Estimated by a model fitted to DFT

P42/nmc ZrO2(101) on R-3m Bi2Se3(0001)
functional: surrogate r2SCAN+rVV10
interfacial work of separation: 0.3 J/m^2

P4/mbm Nb$_3$Si$_2$ (100) deposited on Pm$\bar{3}$m LaZn (110)
functional: surrogate r2SCAN+rVV10
interfacial work of separation: 2.9 J/m^2

Fm$\bar{3}$m PbTe (110) deposited on Fm$\bar{3}$m KCl (110)
functional: surrogate r2SCAN+rVV10
interfacial work of separation: 0.5 J/m^2

Pm-3m NbRh3(100) on I-42m Cu2ZnSiTe4(001)
functional: surrogate r2SCAN+rVV10
remark: this method failed a lab check: work of separation
interfacial work of separation: 2.2 J/m^2

Pm-3m LaZn(110) on Pm-3m SrTiO3(110)
functional: surrogate r2SCAN+rVV10
remark: this method failed a lab check: work of separation
interfacial work of separation: 2.3 J/m^2

I4/mmm Gd$_2$BiO$_2$ (101) deposited on Fm$\bar{3}$m Fe$_3$Si (111)
functional: surrogate r2SCAN+rVV10
interfacial work of separation: 2.5 J/m^2

Im$\bar{3}$m Mo (100) deposited on R$\bar{3}$m SrCN$_2$ (01$\bar{1}$2)
functional: surrogate r2SCAN+rVV10
remark: this method failed a lab check: work of separation
interfacial work of separation: 1.3 J/m^2

P6$_3$/mmc Ti$_2$AlC (0001) deposited on P4/mmm NbIr (101)
functional: surrogate r2SCAN+rVV10
interfacial work of separation: 4.8 J/m^2

I4/mmm MoSi2(101) on P63mc MgTe(10-10)
functional: surrogate r2SCAN+rVV10
remark: this method failed a lab check: work of separation
interfacial work of separation: 0.8 J/m^2

I4/m Nb$_5$Te$_4$ (110) deposited on P6/mmm TiB$_2$ (0001)
functional: surrogate r2SCAN+rVV10
interfacial work of separation: 2.8 J/m^2

I4/mmm Sr$_4$P$_2$O (001) deposited on Fm$\bar{3}$m MgO (100)
functional: surrogate r2SCAN+rVV10
interfacial work of separation: 0.5 J/m^2

Aem2 Ta$_3$S$_2$ (010) deposited on Fm$\bar{3}$m Pd (110)
functional: surrogate r2SCAN+rVV10
interfacial work of separation: 1.8 J/m^2

P6$_3$/mmc V$_2$GaC (0001) deposited on Im$\bar{3}$m Nb (110)
functional: surrogate r2SCAN+rVV10
interfacial work of separation: 5.1 J/m^2

P6/mmm ZrB$_2$ (10$\bar{1}$1) deposited on P6$_3$/mmc Os (10$\bar{1}$0)
functional: surrogate r2SCAN+rVV10
interfacial work of separation: 4.6 J/m^2

P4/mmm MnPt (110) deposited on Pnma MoGe$_2$ (001)
functional: surrogate r2SCAN+rVV10
interfacial work of separation: 3.2 J/m^2

Fd$\bar{3}$m Ti$_2$C (100) deposited on P$\bar{4}$m2 CdZnTe$_2$ (001) [zincblende (100)]
functional: surrogate r2SCAN+rVV10
remark: this method failed a lab check: work of separation
interfacial work of separation: 1.7 J/m^2

Fm$\bar{3}$m LaMg$_3$ (110) deposited on Pca2$_1$ ZrO$_2$ (110)
functional: surrogate r2SCAN+rVV10
remark: this method failed a lab check: work of separation
interfacial work of separation: 1.9 J/m^2

P6$_3$/mmc Cr$_2$AlC (0001) deposited on P$\bar{6}$2m Pd$_2$Si (11$\bar{2}$1)
functional: surrogate r2SCAN+rVV10
interfacial work of separation: 4.3 J/m^2

P4/mmm MnGa (001) deposited on Pm$\bar{3}$m VIr$_3$ (110)
functional: surrogate r2SCAN+rVV10
interfacial work of separation: 5.4 J/m^2

Fm$\bar{3}$m ZrB$_{12}$ (100) deposited on Fd$\bar{3}$m YRh$_2$ (100)
functional: surrogate r2SCAN+rVV10
interfacial work of separation: 4.2 J/m^2

film of TiAl (101) on CaMoO$_4$ (001)
functional: surrogate r2SCAN+rVV10
remark: this method failed a lab check: a work of adhesion's change between two substrates
interfacial work of separation: 2 J/m^2

Fd$\bar{3}$m YPt$_2$ (110) deposited on Fm$\bar{3}$m ScB$_{12}$ (110)
functional: surrogate r2SCAN+rVV10
interfacial work of separation: 4 J/m^2

film of Sc (0001) on Nb-terminated Nb$_2$AlC (0001)
functional: surrogate r2SCAN+rVV10
remark: this method has passed no lab check, and failed one on pairs that react
interfacial work of separation: 4 J/m^2

P6$_3$/mmc Ru (10$\bar{1}$0) deposited on P4/mmm NbRu (101)
functional: surrogate r2SCAN+rVV10
interfacial work of separation: 5.6 J/m^2

I$\bar{4}$3d Y$_2$C$_3$ (110) deposited on Fm$\bar{3}$m PrH$_2$ (110)
functional: surrogate r2SCAN+rVV10
interfacial work of separation: 2 J/m^2

Pm$\bar{3}$m LaPd$_3$ (100) deposited on P4$_2$/mnm TaO$_2$ (100)
functional: surrogate r2SCAN+rVV10
interfacial work of separation: 1.4 J/m^2

Cmcm Pd$_3$Te$_2$ (010) deposited on Pm$\bar{3}$m SrMg (110)
functional: surrogate r2SCAN+rVV10
interfacial work of separation: 2.2 J/m^2

C2/m BiSe$_2$ (10$\bar{1}$) deposited on I4/mmm Bi$_2$O$_2$Te (101)
functional: surrogate r2SCAN+rVV10
interfacial work of separation: 0.7 J/m^2

I4/mmm TaNi$_2$ (001) deposited on Ibam Ba$_2$ZnAs$_2$ (010)
functional: surrogate r2SCAN+rVV10
remark: this method failed a lab check: work of separation
interfacial work of separation: 1.5 J/m^2

I4$_1$/amd Sn (110) deposited on P6$_3$mc InN (10$\bar{1}$0)
functional: surrogate r2SCAN+rVV10
remark: this method failed a lab check: work of separation
interfacial work of separation: 1.6 J/m^2

I41/amd MoB(001) on R-3m Bi2Te2Se(0001)
functional: surrogate r2SCAN+rVV10
remark: this method failed a lab check: work of separation
interfacial work of separation: 0.8 J/m^2

Im$\bar{3}$m Ta (110) deposited on Pm$\bar{3}$m Ba$_3$SnO (111)
functional: surrogate r2SCAN+rVV10
interfacial work of separation: 2.1 J/m^2